a tetragonal ditungsten boride (211)/tetragonal molybdenum monoboride (001) stack was studied in ML-r²SCAN+rVV10 (remark: this method failed a lab check), where its work of separation equals 5.46 J/m². Within ML-r²SCAN+rVV10, chromium(110)/nickel disilicide (111) (remark: this method failed a lab check) is found to have a work of separation of 3.51 J/m². Within ML-r2SCAN meta-GGA, cubic Zn₄Ag₄Ba₃ (space group I-43m) is found to have a shear modulus of 13.8 GPa. Within ML-r2SCAN meta-GGA, tetragonal Rh₂ZrCa (space group P4/mmm) is found to have a plasma frequency of 4.33 eV. amorphous SiO2/HfO2 with an oxide layer of 75% B and 25% Ge was studied in ML-r2SCAN meta-GGA (remark: a learned potential made the glass; this method failed a lab check; the HfO2 is largely crystalline), where its threshold shift equals -0.151 V. Within ML-r2SCAN meta-GGA, a neutral Sn vacancy (V_Sn) in hexagonal SnIrHf (space group P-62m) (Sn-rich conditions) is found to have a defect formation energy of 1.81 eV. Within an ML model of a learned potential, melt-quenched amorphous Ge₂₈Sb₉Se₆₃ is found to have a density of 4.35 g/cm³. tetragonal Sn₆AgPt₃ (space group I4/mmm) was studied in ML-r2SCAN meta-GGA, where its estimated band gap equals 0.00 eV. Within ML-r²SCAN+rVV10, amorphous Si93W7 oxide (remark: a learned potential made the glass) is found to have a formation energy of -2.91 eV/atom. Within ML-r²SCAN+U, monoclinic FeTeO₄F (space group C2/c) is found to have a shear modulus of 50 GPa. Fm-3m Ir(111) on R-3 MgPSe3(0001) was studied in ML-r²SCAN+rVV10 (remark: this method failed a lab check), where its work of separation equals 1.30 J/m². tetragonal Fe₂Gd₂CaO₇ (space group I4mm) was studied in ML-r²SCAN+U, where its shear modulus equals 78 GPa.